BeB2C in C2, (11-2) surface by an ML model of the study of adsorption in HSE06+D4 (starting from r2SCAN+rVV10's structures) => energy change on oxygen adsorption using the HSE06 hybrid functional with Grimme's D4 dispersion -1.63 eV